Surrogate-model predictions

With ML-estimated r²SCAN+rVV10, we obtain for P-1 Nb2Se9(010) on I-42d CdSiAs2(101) an interfacial work of separation of 0.45 J/m2. With ML-estimated r²SCAN+rVV10, we obtain for hexagonal TiB₂(101̄1) grown on tetragonal CdSnAs₂(110) (remark: this method failed a lab check: work of separation) an interfacial work of separation of 1.73 J/m2. Calculations on orthorhombic La₂TiO₅(100) grown on cubic ZnSe(110) with ML-estimated r²SCAN+rVV10 yield an interfacial work of separation of 1.37 J/m2. With ML-estimated r²SCAN+rVV10, we obtain for rhombohedral MoS₂(0001) grown on cubic CsCl(110) an interfacial work of separation of 0.25 J/m2. With ML-estimated r²SCAN+rVV10, we obtain for C15 ZrW₂(110) grown on hexagonal LiPd(101̄0) an interfacial work of separation of 3.85 J/m2. Calculations on SiO₂(100) [I4̄2d] grown on cubic MgTe₂(110) with ML-estimated r²SCAN+rVV10 yield an interfacial work of separation of 2.11 J/m2. Calculations on MoSi2-type TaNi₂(001) grown on hexagonal GaN(101̄0) with ML-estimated r²SCAN+rVV10 (remark: this method failed a lab check: work of separation) yield an interfacial work of separation of 2.79 J/m2. With ML-estimated r²SCAN+rVV10, we obtain for orthorhombic LaRh(010) grown on monoclinic HfTe₃(001) an interfacial work of separation of 1.5 J/m2. With ML-estimated r²SCAN+rVV10, we obtain for fcc Al(100) grown on AlB2-type ThNi₂(0001) an interfacial work of separation of 4.25 J/m2. With ML-estimated r²SCAN+rVV10, we obtain for P63/mmc MoSe2(0001) on Cmcm CsCuO(110) an interfacial work of separation of 0.29 J/m2. With ML-estimated r²SCAN+rVV10, we obtain for Pm-3m MgPd(100) on P312 SrGeTeO6(11-20) (remark: this method failed a lab check: work of separation) an interfacial work of separation of 2.61 J/m2. With ML-estimated r²SCAN+rVV10, we obtain for Be(0001) on B-ended TiB2(0001) (aluminium diboride structure) (remark: this method has passed no lab check, and failed one on pairs that react) an interfacial work of separation of 3.98 J/m2.